Estimates, from a fitted model

For each compound: ML-estimated elastic constant C11 [gigapascals]; ML-estimated melting point [kelvin]; ML-estimated Debye temperature [K]; ML-estimated formation enthalpy [eV/atom]
Li$_2$PtIn$_{0.92}$Sn$_{0.08}$: 90 1244 230 -0.60
InAl3Nd: 120 1338 320 -0.42
Mn$_{0.4}$Zr$_{0.6}$C$_{0.94}$: 390 2601 640 -0.67
GaCO3 (R-3c): 300 1187 580 -1.79
PbMg$_{0.21}$Nb$_{0.79}$O$_3$: 150 1413 330 -2.29
Y2Sn5Ru: 130 1435 230 -0.62
CrNiPt: 320 1712 380 -0.15
Ti0.94Mo0.06B1.97: 651 3377 1200 -1.06
Li$_6$WN$_4$: 140 1345 530 -0.80
NaLi$_3$Cr$_2$O$_8$: 79 953 420 -2.06
LuTa2Si2C: 330 2329 350 -0.69
Sc$_{0.1}$Ce$_{0.9}$: 29 804 140 -0.09
Fe$_{0.89}$Ga$_{0.11}$: 210 1463 400 -0.05
Nb$_{0.25}$Mo$_{0.75}$: 420 2601 430 -0.09
Al$_2$InAs$_3$: 120 1454 320 -0.50
Ti$_{0.3}$W$_{0.7}$: 370 2786 360 -0.04
Na$_2$ZnF$_4$: 90 1001 380 -2.88
Li3Tb3Sb4: 110 1708 260 -1.02
Ni$_6$S$_2$Sc$_3$Se$_3$Sn$_2$: 160 1437 300 -0.91
RbBaF$_3$: 71 1299 240 -3.64
RbCoBr$_3$: 30 777 140 -1.28
Mn$_{2.43}$Fe$_{0.47}$Ca$_{0.12}$B$_{1.73}$N$_{0.25}$Si$_3$O$_{12}$: 210 1442 600 -2.66
Ba(AsO$_3$)$_2$: 210 1450 410 -2.03
Ca$_3$SbCl$_3$: 80 1370 290 -2.17